Provenance: each value below was estimated by a machine-learned model emulating the named method, and none was calculated or measured. Some random noise has been added.

For a dopant-vacancy complex of composition Bi3V in α-Ge, we find the ML-estimated HSE06 total association energy (energy released when the vacancy and all dopants come together, all species neutral) to be about 5.06 eV.
The ML-estimated HSE06 pair binding energy (neutral pair from neutral constituents, energy released on pairing) for the Sr_Ge–Ni_i complex in zinc-blende SiGe (F-43m, ordered mixed crystal) is 2.5 eV.
ML-estimated HSE06 association energy for neutral pair from neutral constituents (positive if bound) for a pair made of a sulfur interstitial and a ruthenium interstitial in zinc-blende SiGe (ordered alloy structure): 0.72 eV.
The value we adopt for the ML-estimated HSE06 association energy (neutral defects, energy cost of separating the pair) of a pair made of interstitial sulfur and substitutional vanadium in diamond cubic silicon is 1.9 eV.
[ML-estimated HSE06] The interstitial trapping energy (energy before capture minus energy after, neutral charge states throughout) for the defect in diamond cubic Si (Fd-3m) made by adding the chromium interstitial to a vacant site bordered by three N in substitutional positions is about 1.3 eV.
Within the ML-estimated HSE06 approximation, the sequential binding energy (energy with which the preformed neutral cluster holds one further neutral interstitial) for the Zn4V complex in α-germanium with one lithium atom in an interstitial position attached takes the value 1.3 eV.
For Br on Si's site next to interstitial Cl in diamond cubic Si (Fd-3m), we find the ML-estimated HSE06 binding energy Eb for neutral pair from neutral constituents (positive means attraction) to be 2.4 eV.
The predicted association energy (energy cost of separating the pair) for neutral defects for a fluorine–chromium defect pair (F<sub>Si</sub>–Cr<sub>i</sub>) in diamond cubic Si (Fd-3m), using ML-estimated HSE06, is 2.4 eV.
